Machine-learning estimates, not calculations

At the ML-r2SCAN+rVV10 level, a film of monoclinic TaON(100) on corundum-type Cr2O3(01-12) shows an ideal work of separation (W_sep) of 3.13 J/m².
According to ML-r2SCAN+rVV10, a film of hexagonal Hf(10-10) on orthorhombic PtSi(101) has an ideal work of separation (W_sep) of 4.07 J/m².
At the ML-r2SCAN+rVV10 level, Pnma ZrPtGe(101) on Immm Ti3B4(001) shows an ideal work of separation (W_sep) of 3.13 J/m².
According to ML-r2SCAN+rVV10, a film of MgCu2-type ScNi2(111) on cubic InP(110) (remark: this method failed a lab check: work of separation) has an ideal work of separation (W_sep) of 2.48 J/m².
At the ML-r2SCAN+rVV10 level, Fm-3m ScAs(100) on P-62m CaP(10-10) (remark: this method failed a lab check: work of separation) shows an ideal work of separation (W_sep) of 1.2 J/m².
At the ML-r2SCAN+rVV10 level, Ca(001) on VSi-ended V3Si(001) (A15 structure) (remark: this method has passed no lab check, and failed one on pairs that react) shows a separation work of 2.29 J/m².
At the ML-r2SCAN+rVV10 level, I41/amd YSi2(103) on R-3m GeSb2Te4(0001) (remark: this method failed a lab check: work of separation) shows an ideal work of separation (W_sep) of 0.48 J/m².
At the ML-r2SCAN+rVV10 level, Pmmn TaNi3(010) on P-6m2 ZrTe(10-10) shows an ideal work of separation (W_sep) of 2.16 J/m².
At the ML-r2SCAN+rVV10 level, Fm-3m Na2O(111) on P63/mmc MoTe2(0001) shows an ideal work of separation (W_sep) of 0.27 J/m².
At the ML-r2SCAN+rVV10 level, a film of hexagonal PbI2(0001) on tetragonal FeGa3(111) shows an ideal work of separation (W_sep) of 0.43 J/m².
At the ML-r2SCAN+rVV10 level, the NiAl(110)/ZrO2(101) (tetragonal zirconia type) interface (remark: this method failed a lab check: a work of adhesion's change between two substrates) shows a separation work of 0.98 J/m².
At the ML-r2SCAN+rVV10 level, a film of palmierite-type Sr3V2O8(01-12) on hexagonal InN(10-10) shows an ideal work of separation (W_sep) of 1.47 J/m².
According to ML-r2SCAN+rVV10, a film of cubic Fe(110) on orthorhombic SrV2O6(100) (remark: this method failed a lab check: work of separation) has an ideal work of separation (W_sep) of 0.85 J/m².
At the ML-r2SCAN+rVV10 level, P63/mmc Ru2B3(10-10) on Im-3m Na(110) shows an ideal work of separation (W_sep) of 1.7 J/m².
At the ML-r2SCAN+rVV10 level, the Ir(001)/scheelite-type BaWO4(001) interface (remark: this method failed a lab check: a work of adhesion's change between two substrates) shows a separation work of 1.07 J/m².
At the ML-r2SCAN+rVV10 level, a film of trigonal Pr2O3(0001) on rhombohedral YOF(0001) shows an ideal work of separation (W_sep) of 1.43 J/m².
At the ML-r2SCAN+rVV10 level, Fm-3m Au(111) on R-3m RbTbSe2(10-14) (remark: this method failed a lab check: work of separation) shows an ideal work of separation (W_sep) of 0.77 J/m².
At the ML-r2SCAN+rVV10 level, Fm-3m Ag(100) on Fm-3m Co2FeAl(111) shows an ideal work of separation (W_sep) of 2.54 J/m².
According to ML-r2SCAN+rVV10, R-3m SrZrN2(10-14) on Fm-3m SrF2(110) has an ideal work of separation (W_sep) of 0.55 J/m².
According to ML-r2SCAN+rVV10, a film of cubic perovskite KTaO3(110) on cubic Cu3NbSe4(110) has an ideal work of separation (W_sep) of 0.93 J/m².
According to ML-r2SCAN+rVV10, a film of cubic Fe4N(111) on rhombohedral CaMgC2O6(10-14) (remark: this method failed a lab check: work of separation) has an ideal work of separation (W_sep) of 0.82 J/m².
According to ML-r2SCAN+rVV10, a film of TiSi2(111) (Fddd) on tetragonal SnO2(100) (remark: this method failed a lab check: work of separation) has an ideal work of separation (W_sep) of 1.96 J/m².
According to ML-r2SCAN+rVV10, P63/mmc Ti2AlC(0001) on Fd-3m CoAl2O4(111) (remark: this method failed a lab check: work of separation) has an ideal work of separation (W_sep) of 2.55 J/m².
At the ML-r2SCAN+rVV10 level, Fm-3m NdSb(100) on Fm-3m MgO(100) (remark: this method failed a lab check: work of separation) shows an ideal work of separation (W_sep) of 0.55 J/m².